Rough figures, taken from calculations and perturbed at random.

With the approximate hybrid DFT (HSE06) functional, the complex binding energy (positive means attraction) for neutral defects for P on Ge's site next to interstitial O in zinc-blende SiGe (F-43m, an ordered alloy) works out to about 0.29 eV.
Method: approximate hybrid DFT (HSE06); property: complex binding energy (positive means attraction) for neutral defects; structure: a H<sub>i</sub>-Ta<sub>Hf</sub> pair in ferroelectric orthorhombic hafnium oxide; value: 2.25 eV.
The value we adopt for the approximate hybrid DFT (HSE06) complex binding energy (positive means attraction) for neutral defects of F on C's site next to N on C's site in 4H-SiC (P63mc) is 1.3 eV.
Within the approximate hybrid DFT (HSE06) approximation, the complex binding energy (positive means attraction) for neutral defects for a Zn<sub>Ga</sub>-N<sub>P</sub> pair in cubic gallium phosphide takes the value -0.3 eV.
Q: What is the approximate hybrid DFT (HSE06) complex binding energy (positive means attraction) for neutral defects for Zr on Al's site next to a vacancy of N in wurtzite AlN (P63mc)? A: about 2.44 eV.
Note on a K<sub>Sn</sub>-In<sub>Sn</sub> pair in α-tin monoxide: complex binding energy (positive means attraction) for neutral defects with approximate hybrid DFT (HSE06) is -0.01 eV.
Applied to Ba on Hf's site next to F on O's site in monoclinic HfO2 (P21/c) (remark: the host may rearrange around Ba_Hf(0)), approximate hybrid DFT (HSE06) gives the complex binding energy (positive means attraction) for neutral defects as 5.32 eV.
The entry for a S<sub>O</sub>-Mg<sub>Zn</sub> pair in B4 zinc oxide records the approximate hybrid DFT (HSE06) complex binding energy (positive means attraction) for neutral defects as -0.76 eV.
